Values estimated by a neural network for materials that may not exist:

rhombohedral BiSr₂Cl [R3̄m] by ML-HSE06 hybrid DFT → estimated band gap 1.22 eV
monoclinic NbInCaO₅ [C2/c] by ML-HSE06 hybrid DFT → estimated band gap 4.21 eV
monoclinic In₄CaSrO₈ [P2₁/c] by ML-HSE06 hybrid DFT → estimated band gap 3.07 eV
rhombohedral Tl₃AlB₄O₁₂ [R32] by ML-HSE06 hybrid DFT → estimated band gap 2.46 eV